Compound  Symmetry  Theory  Electron mass m* in the basal (ab) plane [mₑ]
rhombohedral La6RhO12  R-3  ML-r²SCAN  16.0
hexagonal CaMgOS  P63mc  ML-r²SCAN  0.48
tetragonal Be3Zn6Cd2HgO12  I-42m  ML-r²SCAN+U  0.251
trigonal NaTlGaF6  P312  ML-r²SCAN  1.27
trigonal Rb2Zr(ClO4)2  P-3  ML-r²SCAN  3.0
ScVSi2O8  I-4m2  ML-r²SCAN  3.9
tetragonal Sr4Ca2Si3Br6O9  I4/m  ML-r²SCAN  0.45
tetragonal CaMgNi2O4  I-42m  ML-r²SCAN  1.11
hexagonal trilithium arsenide (Li3As)  P63/mmc  ML-r²SCAN  0.34
tetragonal K2SrF4  I-42d  ML-r²SCAN  0.57
Zn7Pd(BO3)6  R-3  ML-r²SCAN  9.4
Y6In2SiS14  P3  ML-r²SCAN  1.90